At the ML-r2SCAN level, orthorhombic Na$_{2}$Al$_{2}$GeSe$_{4}$S$_{2}$ [No. 43] shows a clamped-ion permittivity ε$_{∞}$ computed with the r2SCAN functional of 4.46.
According to ML-r2SCAN, monoclinic KLi$_{3}$Te$_{2}$ [No. 12] has a clamped-ion permittivity ε$_{∞}$ computed with the r2SCAN functional of 4.19.
According to ML-r2SCAN, tetragonal Sr$_{17}$LaCoHf$_{6}$Ge$_{2}$O$_{36}$ [No. 107] has a clamped-ion permittivity ε$_{∞}$ computed with the r2SCAN functional of 4.00.
According to ML-r2SCAN, SrMg21Te15Se9 [P1] has a clamped-ion permittivity ε$_{∞}$ computed with the r2SCAN functional of 4.86.
At the ML-r2SCAN level, rhombohedral NaDySe$_{2}$ [No. 166] shows a clamped-ion permittivity ε$_{∞}$ computed with the r2SCAN functional of 5.46.
According to ML-r2SCAN, tetragonal GaTiO$_{3}$F [No. 84] has a clamped-ion permittivity ε$_{∞}$ computed with the r2SCAN functional of 4.27.
According to ML-r2SCAN, TlAlF6 [R-3] has a clamped-ion permittivity ε$_{∞}$ computed with the r2SCAN functional of 2.42.
At the ML-HSE06, on the structure from r2SCAN+U level, monoclinic Ca$_{3}$In$_{4}$O$_{9}$ [No. 12] shows an electronic dielectric constant of 3.78.